{"formula": "arsenic(III) sulfide", "sg": "P21/c, #14", "case": "F-on-S substitution (F_S)", "xc": "ML-HSE", "remark": "further charges may be stable", "transition level ε(+1/0) measured from the VBM [eV]": 1.35}
{"formula": "PtSe2(0001) [P-3m1] on RuSb2(101) [Pnnm]", "xc": "ML-r²SCAN+rVV10", "remark": "this method failed a lab check", "interface separation energy [J m⁻²]": 0.79}
{"formula": "In0.1875Al0.25Ga0.5625As/GaAsP (P content 81.25%) heterojunction, coherently strained to (110)-oriented Al0.4375Ga0.5625As", "xc": "ML-HSE06 + SOC", "remark": "this method failed a lab check", "conduction-band offset (GaAs0.1875P0.8125 minus In0.1875Al0.25Ga0.5625As) [eV]": 0.05}
{"formula": "Ta3SBr7", "sg": "Cm, #8", "xc": "ML-r²SCAN+rVV10", "CBM effective mass [m_0]": 2.59}
{"formula": "SnIn5Sc6", "sg": "Immm, #71", "xc": "ML-GGA-PBEsol", "electrical resistivity at 300 K [uOhm cm]": 24.0}
{"formula": "YF3(101) [Pnma]/Y2Si2O7(110) [C2/m] junction, lattice match 2", "xc": "ML-r²SCAN+rVV10 with HSE06 band edges", "valence-band offset (YF3 minus Y2Si2O7) [eV]": -2.84}
{"formula": "BeTeO3", "sg": "P21/m, #11", "xc": "ML-HSE", "clamped-ion dielectric permittivity ε(∞)": 3.70}
{"formula": "Bi4RhScBa3(010) surface", "sg": "P212121, #19", "xc": "ML-r²SCAN", "work function Φ [eV]": 3.15}
{"formula": "In(101)/rock salt-type ZrC(001) interface", "xc": "ML-r²SCAN+rVV10", "remark": "this method failed a lab check", "work of interfacial separation per unit area [J m⁻²]": 1.61}
{"formula": "zinc gallate(10-1) surface", "sg": "P21/m, #11", "xc": "an ML model of the study of adsorption in HSE06+D4 (starting from r²SCAN's structures)", "oxygen adsorption energy E_ads at the HSE06-D4 level [eV]": 3.66}
{"formula": "V4Li2O11(131) surface", "sg": "P-1, #2", "case": "from the bulk band edges", "xc": "ML-r²SCAN+U", "ionisation energy [eV]": 8.09}
{"formula": "In8CuPt2(100) surface", "sg": "P4/mmm, #123", "xc": "ML-r²SCAN", "surface formation energy [J m⁻²]": 0.66}
{"formula": "Zn(0001)/monolayer ZrNCl", "xc": "ML-r²SCAN+rVV10 with HSE06 band edges", "remark": "this method failed a lab check", "n-type Schottky barrier [eV]": 0.20}
{"formula": "SrZr0.75Sn0.25O3/BiScO3 on SrZr0.25Hf0.75O3(001)", "xc": "an ML model of a dielectric-dependent hybrid + SOC", "remark": "this method failed a lab check", "conduction-band offset (BiScO3 minus SrZr0.75Sn0.25O3) [eV]": -1.54}
{"formula": "Mg2Re", "sg": "P-3m1, #164", "xc": "ML-LDA", "estimated energy gap [eV]": 0.00}
{"formula": "gallium", "sg": "Fm-3m, #225", "case": "dilute-limit Ru incorporation", "xc": "ML-r²SCAN", "impurity solution energy relative to its pure element [eV]": -0.64}
{"formula": "HgCdSe (Hg content 43.75%)/AlGaSb (Al content 68.75%) heterojunction, coherently strained to (001)-oriented GaSb", "xc": "ML-HSE06 + SOC", "remark": "this method failed a lab check", "valence-band offset (Hg0.4375Cd0.5625Se minus Al0.6875Ga0.3125Sb) [eV]": -0.84}
{"formula": "Pd in the Ta matrix (T = 650 K)", "xc": "ML-r²SCAN", "ΔG_seg at grain boundaries [eV]": -0.53}
{"formula": "InGaAs (In content 50%)/AlAs heterojunction, coherently strained to (110)-oriented InAs0.5625P0.4375", "xc": "ML-HSE06 + SOC", "remark": "this method failed a lab check", "conduction-band offset (AlAs minus In0.5Ga0.5As) [eV]": 0.83}
{"formula": "GaAg3Pd7Pt4W8", "sg": "F222", "xc": "ML-r²SCAN", "bulk modulus [GPa]": 233}
{"formula": "Ca2SrO6(0001) surface", "sg": "P63/mcm, #193", "case": "from the bulk band edges", "xc": "ML-HSE", "ionisation energy [eV]": 5.06}
{"formula": "Sb(01-12)/monolayer WSe2", "xc": "ML-r²SCAN+rVV10 with HSE06 band edges", "remark": "this method failed a lab check", "n-type Schottky barrier [eV]": 0.75}
{"formula": "amorphous Si51Sr32Al17 oxynitride with 51% N", "xc": "ML-r²SCAN with HSE06's shift", "remark": "a learned potential made the glass; this method failed a lab check", "estimated optical gap E_opt from Tauc extrapolation [eV]": 4.43}
{"formula": "Al0.125Ga0.875As/MgS on GaAs(001)", "xc": "ML-HSE06 + SOC", "remark": "this method failed a lab check", "valence-band offset (Al0.125Ga0.875As minus MgS) [eV]": 2.48}